{"formula": "monoclinic GaSiO₂N", "sg": "C2/m, No. 12", "xc": "ML-r2SCAN and PBEsol+U", "static relative permittivity": 9.5}
{"formula": "rhombohedral ordered Ge₀.₅Si₀.₅Te", "sg": "R3m, No. 160", "xc": "ML-DFT (r2SCAN)", "static relative permittivity": 35.9}
{"formula": "Sr2NF", "sg": "Fd-3m", "xc": "ML-DFT (r2SCAN)", "static relative permittivity": 20.8}
{"formula": "monoclinic PuTiO₃Cl", "sg": "C2/m, No. 12", "xc": "ML-HSEsol", "static relative permittivity": 20.4}